{"compound": "Pt3Au2B", "space_group": "Immm, No. 71", "method": "ML-r²SCAN", "ε″(633 nm)": 16}
{"compound": "Mg3PN", "space_group": "Pnma, No. 62", "system": "at 300 K", "method": "ML-r²SCAN", "median MFP of heat-carrying phonons [nm]": 11}